A fitted model's guesses

According to ML-r2SCAN+rVV10, I41/amd BaCu2O2(001) on P63/mmc RhTe(10-11) has a shortest distance across the interface of 2.05 Å.

At the ML-r2SCAN+rVV10 level, LaPd3(100) on Rh2O3(100) shows a shortest distance across the interface of 2.24 Å.

According to ML-r2SCAN+rVV10, ZnSiN2(010) on Sr3As4(010) has a shortest distance across the interface of 2.34 Å.

At the ML-r2SCAN+rVV10 level, Ar(100) on Sb2Se3(100) shows a shortest distance across the interface of 3.67 Å.